These notes report only estimates from a machine-learned model of what the named methods would give, not calculations or measurements. Some random noise has been added.

The surrogate r2SCAN+rVV10 number for the work of separation after relaxation of Ag(111) deposited over Cl at a dose of 3.6e14 cm^-2 on VN(001) (rock salt structure) (remark: this method has passed no lab check, and failed one on pairs that react) is 0.86 J/m².
Modelling a layer of Ta(110) on a substrate of HfO2(-111) (baddeleyite structure) with 4.6e14 Cr atoms per square centimetre sandwiched between them (remark: this method failed a lab check: a work of adhesion's change between two substrates) with surrogate r2SCAN+rVV10, one finds that the relaxed separation energy per unit area is 1.6 J/m2.
This section concerns VB(111) (CrB structure) coated with Os(0001), with 0.31 ML of S at the boundary (remark: this method has passed no lab check, and failed one on pairs that react), whose separation energy per unit area (after relaxation, impurity kept on the side that minimizes the energy) in surrogate r2SCAN+rVV10 is 2.04 J/m².
Entry for a film of W(110) on CaF2(111) (fluorite structure) with 1/4 ML of N at the interface (remark: this method failed a lab check: a work of adhesion's change between two substrates): surrogate r2SCAN+rVV10 relaxed separation energy per unit area = about 0.64 J/m2.
Surrogate r2SCAN+rVV10 puts the relaxed work of separation for a layer of Sb(0001) on a substrate of B-ended aluminium diboride-type ZrB2(0001) with Ti at an areal density of 11.5 nm^-2 sandwiched between them (remark: this method has passed no lab check, and failed one on pairs that react) at about 3.8 J/m2.
Turning to polar orthorhombic hafnia-type HfO2(100) coated with Mo(110), with H at 0.55 monolayer coverage at the boundary (remark: this method failed a lab check: a work of adhesion's change between two substrates), the surrogate r2SCAN+rVV10 film-substrate work of separation (including relaxation, with the impurity remaining on the surface where it is more stable) amounts to about 1.4 J/m2.
For the separation energy per unit area (after relaxation, impurity kept on the side that minimizes the energy) for the W(110)/anti-CdI2-type Nb2C(0001) boundary decorated with F impurities at 1.2e15 cm⁻² (remark: this method has passed no lab check, and failed one on pairs that react), the surrogate r2SCAN+rVV10 value is 0.5 J/m2.
In the case of Ta(110) bonded to MgO(110) (rock salt structure) with S at a coverage of 0.82 ML in between (remark: this method failed a lab check: a work of adhesion's change between two substrates), the relaxed adhesion energy (work per area to split the interface, minimized over which surface keeps the impurity) from surrogate r2SCAN+rVV10 is 1.0 J/m².
